Approximate values from a learned model for real and hypothetical materials

AsSb (Fm-3m, No. 225) was studied in ML-r2SCAN+rVV10 (remark: without LO-TO splitting), where its highest Γ-point phonon frequency equals 135 cm⁻¹.

Within ML-r2SCAN+rVV10, C28H20Cl2HgN8O2 (P-1) is found to have a predicted band gap E_g of 2.17 eV.

Within ML-r2SCAN with HSE06 band edges, Ti2Pd/ZnO(0001) (remark: this method failed a lab check) is found to have an electron barrier height of -0.66 eV.

TiS3(10-1) on a SrTe(100) substrate was studied in ML-r2SCAN+rVV10 (remark: this method failed a lab check), where its work of separation W_sep equals 0.38 J/m².

a-Co64Ta21Nb9P6 was studied in ML-r2SCAN meta-GGA (remark: a learned potential made the glass), where its formation energy per atom equals -0.05 eV/atom.

ZrO2 covered by Mo3Ru was studied in ML-r2SCAN meta-GGA (remark: a learned potential made the glass; this method failed a lab check), where its effective workfunction Φ_eff equals 4.09 eV.

K2GeSi6O15 (Cc, No. 9) was studied in ML-r2SCANh, where its static dielectric constant equals 5.98.

Ta3MoS6 (P63/mcm) was studied in ML-r2SCAN, quasi-harmonic to first order, where its average linear CTE at 300 K (r2SCAN) equals 7.3 ×10⁻⁶ K⁻¹.

Na on Cd's site in Cd4Te3Se (Pmm2) was studied in an ML model of the study of a defect (r2SCAN+rVV10, against HSE06's band edges, with one trapped carrier's self-interaction removed) (remark: further charges may be stable), where its energy of formation of the defect with the Fermi energy at the gap centre, in the growth limit that favours it equals 0.61 eV.

V_Se in LiLaSe2 (P21/c, No. 14) was studied in ML-r2SCAN+rVV10 with HSE06 band edges (remark: further charges may be stable), where its (0/1−) charge transition level above the VBM equals 2.58 eV.

Within ML-r2SCAN meta-GGA, K2Pb(SeO3)2 (R-3m) is found to have a bulk modulus B_0 of 43.7 GPa.

the HfTe2 homobilayer was studied in ML-r2SCAN+rVV10 (remark: this method failed a lab check), where its ideal work of separation equals 0.310 J/m².

A (10-13)-oriented surface of ordered ErTe0.25S0.75 (P63/mmc, No. 194) was studied in ML-r2SCAN+rVV10, where its surface energy γ equals 1.16 J/m².

the SrGeO3/BiScO3 interface, coherently strained to (001)-oriented KTa0.5Nb0.5O3 was studied in an ML model of a dielectric-dependent hybrid + SOC (remark: this method failed a lab check), where its VBO (SrGeO3 − BiScO3) equals -0.74 eV.

Within ML-r2SCAN meta-GGA, a (310)-oriented surface of RuOsSi3 (Pbcn, No. 60) is found to have an ionization energy of 4.91 eV.

Within ML-r2SCAN meta-GGA, amorphous Co58W28P14 (remark: a learned potential made the glass; the modulus is about 15% above a fully relaxed glass's) is found to have an E of 194 GPa.

CrSnSO6 (P42nm) was studied in ML-HSE06 hybrid DFT, where its E_form equals -1.57 eV/atom.

Within ML-r2SCAN meta-GGA, a (104)-oriented surface of Cu5Ni3 (P4/mmm, No. 123) is found to have a surface energy γ of 1.78 J/m².

Within ML-r2SCAN meta-GGA, AgZr2(PO4)3 (silver zirconium phosphate) (R-3m, No. 166) is found to have a predicted band gap E_g of 4.21 eV.

La6Ni4Ge7BPd4 (Cmcm, No. 63) was studied in ML-r2SCAN meta-GGA, where its E_form equals -0.82 eV/atom.

Ho2Sc3Se6 (C2/m, No. 12) was studied in ML-r2SCAN meta-GGA (remark: 4f levels left out), where its predicted band gap E_g equals 0.00 eV.

the β-Ga2O3/β-AlGa0.75In0.25O3 interface, coherently strained to (001)-oriented β-Al0.25Ga1.75O3 was studied in an ML model of a dielectric-dependent hybrid + SOC (remark: this method failed a lab check), where its VBO (β-Ga2O3 − β-AlIn0.25Ga0.75O3) equals 0.13 eV.

TiRu/CdSe(000-1) was studied in ML-r2SCAN with HSE06 band edges (remark: this method failed a lab check), where its electron barrier height equals 0.19 eV.

The (010) surface of Y2NiRhSi2 (Pmc21) was studied in ML-r2SCAN meta-GGA, where its work function equals 3.14 eV.

amorphous Co89Si11 oxide was studied in ML-r2SCAN+rVV10 (remark: a learned potential made the glass), where its formation energy per atom equals -1.77 eV/atom.

YZn2InTe6Au2 (Pc, No. 7) was studied in ML-r2SCAN+rVV10, where its CBM effective mass equals 0.245 m_e.

PdV3Mo2O12 (Cmm2, No. 35) was studied in ML-r2SCAN+U, where its predicted band gap E_g equals 0.17 eV.

Zr11H13BrO (P21, No. 4) was studied in ML-HSE06 hybrid DFT, where its predicted band gap E_g equals 0.00 eV.

Within ML-r2SCAN with hybrid band edges, GaN with a Zr0.2Ti0.8O2 overlayer (remark: a learned potential made the glass; this method failed a lab check) is found to have a CBO (Ti0.8Zr0.2O2 − GaN) of 0.67 eV.

Within ML-HSE06 with spin-orbit coupling, RbCeSnSe4 (P4/nbm, No. 125) is found to have a predicted band gap E_g of 2.47 eV.

Within ML-r2SCAN meta-GGA, v_V^× in V2Ni9Si (P4/mmm, No. 123) (V-rich chemical potentials) is found to have a formation energy E_f of 1.14 eV.

a MgBr2(0001)/HfGeO4(001) junction was studied in ML-r2SCAN+rVV10 with HSE06 band edges, where its VBO (MgBr2 − HfGeO4) equals 0.94 eV.